Properties predicted by machine learning for known or invented materials.

## Cu2 Ga2 Pt8 Sn3 Sr6 (Fdd2, #43)
ML-DFT-r2SCAN results
plasma frequency: 2.52 eV

## Mg1 N4 Sc2 Si1 (P2_1/m, #11), H interstitial (H_i), growth conditions giving the lowest defect formation energy
ML-r2SCAN with HSE06 band edges results
remark: further charges may be stable
formation energy with Fermi level in mid gap: 0.71 eV

## Zn0.4375Cd0.5625Se0.75Te0.25–InGaP (68.75% In) heterointerface, (110) orientation, at the in-plane lattice constant of InP
ML-HSE06+SOC results
remark: this method failed a lab check
hole barrier from the first layer into the second: -0.08 eV

## In0.5Al0.125Ga0.375As–In0.1875Ga0.8125As0.875Sb0.125 heterointerface, (001) orientation, at the in-plane lattice constant of InP
ML-HSE06+SOC results
remark: this method failed a lab check
electron barrier from the first layer into the second: -0.02 eV

## monolayer antimonene on NbC(100)
ML-r2SCAN+rVV10 results
unrelaxed work of separation: 0.76 J/m²

## β-Ga2O3/β-Al1.5Ga0.5O3 on β-Al1.25Ga0.75O3(010)
an ML model of a dielectric-dependent hybrid+SOC results
remark: this method failed a lab check
hole barrier from the first layer into the second: 0.15 eV

## glassy P52N42C6 (density 2.666 g/cm³)
ML-r2SCAN+rVV10 results
remark: a learned potential made the glass
Young's modulus: 189 GPa

## V contact to O-terminated diamond(110)
ML-DFT-r2SCAN results
interface energy: -4.53 J/m²

## Ba2 F1 O3 Sc1 (I4mm, #107)
ML-DFT-HSE06 results
electronic permittivity: 3.49

## Ta2MnO6 (tantalum manganese oxide) (P4_2/mnm, #136), (Ta_Mn + Mn_Ta) defect complex, charge: 0
ML-r2SCAN+U results
energy to exchange two nearby atoms: 0.80 eV

## B30 N12 Ni1 O31 Rh2 (R3m, #160)
ML-DFT-r2SCAN results
remark: without LO-TO splitting
highest zone-center phonon frequency: 1495 cm-1

## amorphous Si56H44 oxynitride with 39% N
ML-r2SCAN+rVV10 results
remark: a learned potential made the glass
formation energy: -1.86 eV/atom